Surrogate-model predictions

crystal & method & remark & work of separation (WoS) [J m-2] \\
\hline
Fd$\bar{3}$m Si(110)/Fm$\bar{3}$m NiO(100) stack & ML-r²SCAN+rVV10 & - & 1.2 \\
Fm$\bar{3}$m Au(111)/F$\bar{4}$3m ZnSe(110) stack & ML-r²SCAN+rVV10 & this method failed a lab check: work of separation & 0.72 \\